A fitted model's guesses

ML-r2SCAN with HSE06 band edges predicts that Ag vacancy in Na3AlV3Cd2AgS10 [P-1] (remark: further charges may be stable) has a (1-/0) charge transition level above the VBM of 0.43 eV.
ML-HSE06 gives a magnesium substitutional on indium (Mg_In) in tetragonal In3GaSb4 [I-42m, No. 121] (remark: further charges may be stable) a (1-/0) charge transition level above the VBM of 0.02 eV.